{"formula": "Cs2Al2Sn3O10", "sg": "Fdd2", "xc": "ML-r²SCAN shifted to the HSE06 gap", "refractive index for 589 nm light polarised parallel to the c-axis": 1.78}
{"formula": "RbZnP3O9", "sg": "R3", "xc": "ML-r²SCAN shifted to the HSE06 gap", "refractive index for 589 nm light polarised parallel to the c-axis": 1.56}
{"formula": "trigonal MgNiSnF6", "sg": "P-31c", "xc": "ML-r²SCAN+U shifted to the HSE06 gap", "refractive index for 589 nm light polarised parallel to the c-axis": 1.62}
{"formula": "RbPaMoO6", "sg": "Imma", "xc": "ML-r²SCAN shifted to the HSE06 gap", "refractive index for 589 nm light polarised parallel to the c-axis": 2.26}
{"formula": "tetragonal AgMg2InS4", "sg": "I-42m", "xc": "ML-r²SCAN shifted to the HSE06 gap", "refractive index for 589 nm light polarised parallel to the c-axis": 2.29}
{"formula": "monoclinic La4N2Te2S", "sg": "C2/m", "xc": "ML-r²SCAN+rVV10 shifted to the HSE06 gap", "refractive index for 589 nm light polarised parallel to the c-axis": 3.05}
{"formula": "monoclinic K2Y3Au2F17", "sg": "P21/c", "xc": "ML-r²SCAN shifted to the HSE06 gap", "refractive index for 589 nm light polarised parallel to the c-axis": 1.56}
{"formula": "orthorhombic Na2SrI4", "sg": "Cmmm", "xc": "ML-r²SCAN shifted to the HSE06 gap with spin–orbit coupling", "refractive index for 589 nm light polarised parallel to the c-axis": 1.91}
{"formula": "tetragonal BiIn2S4", "sg": "P4/nnc", "xc": "ML-r²SCAN shifted to the HSE06 gap", "refractive index for 589 nm light polarised parallel to the c-axis": 2.81}
{"formula": "rhombohedral tricalcium tungstate", "sg": "R-3", "xc": "ML-r²SCAN shifted to the HSE06 gap", "refractive index for 589 nm light polarised parallel to the c-axis": 1.99}
{"formula": "orthorhombic Na9Yb3Ir3S2O21", "sg": "Pnma", "xc": "ML-r²SCAN shifted to the HSE06 gap", "refractive index for 589 nm light polarised parallel to the c-axis": 1.92}
{"formula": "trigonal Rb3Ag2GeF9", "sg": "P-3m1", "xc": "ML-r²SCAN shifted to the HSE06 gap", "refractive index for 589 nm light polarised parallel to the c-axis": 1.54}
{"formula": "tetragonal SrMg2As2", "sg": "I4/mmm", "xc": "ML-r²SCAN+rVV10 shifted to the HSE06 gap", "refractive index for 589 nm light polarised parallel to the c-axis": 3.56}
{"formula": "Ba4SbAsO", "sg": "I4mm", "xc": "ML-r²SCAN shifted to the HSE06 gap", "refractive index for 589 nm light polarised parallel to the c-axis": 3.30}
{"formula": "orthorhombic Tl2ICl3", "sg": "Ibam", "xc": "ML-r²SCAN+rVV10 shifted to the HSE06 gap", "refractive index for 589 nm light polarised parallel to the c-axis": 2.54}
{"formula": "AlVO4", "sg": "P3121", "xc": "ML-r²SCAN shifted to the HSE06 gap", "refractive index for 589 nm light polarised parallel to the c-axis": 1.80}
{"formula": "Be2Mn3O8", "sg": "P63mc", "xc": "ML-r²SCAN+U shifted to the HSE06 gap", "refractive index for 589 nm light polarised parallel to the c-axis": 2.31}
{"formula": "orthorhombic ScMg2NbN4", "sg": "Pmn21", "xc": "ML-r²SCAN shifted to the HSE06 gap", "refractive index for 589 nm light polarised parallel to the c-axis": 2.38}
{"formula": "orthorhombic calcium chromite", "sg": "Pbcm", "xc": "ML-r²SCAN shifted to the HSE06 gap", "refractive index for 589 nm light polarised parallel to the c-axis": 2.15}
{"formula": "Li3OI", "sg": "P63/mmc", "xc": "ML-r²SCAN+rVV10 shifted to the HSE06 gap", "refractive index for 589 nm light polarised parallel to the c-axis": 1.92}
{"formula": "trigonal Tl2RhF6", "sg": "P-3m1", "xc": "ML-r²SCAN shifted to the HSE06 gap", "refractive index for 589 nm light polarised parallel to the c-axis": 1.89}
{"formula": "rhombohedral BiCuGe2S6", "sg": "R-3", "xc": "ML-r²SCAN+rVV10 shifted to the HSE06 gap", "refractive index for 589 nm light polarised parallel to the c-axis": 2.86}
{"formula": "tetragonal Y9InSi3O21", "sg": "P41", "xc": "ML-r²SCAN shifted to the HSE06 gap", "refractive index for 589 nm light polarised parallel to the c-axis": 1.89}
{"formula": "tetragonal AlCrBO6", "sg": "P42nm", "xc": "ML-r²SCAN+U shifted to the HSE06 gap", "refractive index for 589 nm light polarised parallel to the c-axis": 3.05}
{"formula": "monoclinic InGa30AuN32", "sg": "C2/m", "xc": "ML-r²SCAN shifted to the HSE06 gap", "refractive index for 589 nm light polarised parallel to the c-axis": 2.40}
{"formula": "tetragonal Cd2Ga2S5", "sg": "P42/m", "xc": "ML-r²SCAN+rVV10 shifted to the HSE06 gap", "refractive index for 589 nm light polarised parallel to the c-axis": 2.42}
{"formula": "rhombohedral PaHPo2", "sg": "R3m", "xc": "ML-r²SCAN+rVV10 shifted to the HSE06 gap", "refractive index for 589 nm light polarised parallel to the c-axis": 4.23}
{"formula": "hexagonal Ga2As3O9F3", "sg": "P63/m", "xc": "ML-r²SCAN shifted to the HSE06 gap", "refractive index for 589 nm light polarised parallel to the c-axis": 1.66}
{"formula": "trigonal RbInVBr6", "sg": "P312", "xc": "ML-r²SCAN+U+rVV10 shifted to the HSE06 gap", "refractive index for 589 nm light polarised parallel to the c-axis": 1.87}
{"formula": "tetragonal Rb2CrCl5", "sg": "P4/mmm", "xc": "ML-r²SCAN+U+rVV10 shifted to the HSE06 gap", "refractive index for 589 nm light polarised parallel to the c-axis": 1.76}
{"formula": "tetragonal K2PdO2", "sg": "I4/mmm", "xc": "ML-r²SCAN shifted to the HSE06 gap", "refractive index for 589 nm light polarised parallel to the c-axis": 2.06}
{"formula": "trigonal Ho2CF2", "sg": "P-3m1", "xc": "ML-r²SCAN shifted to the HSE06 gap", "refractive index for 589 nm light polarised parallel to the c-axis": 2.71}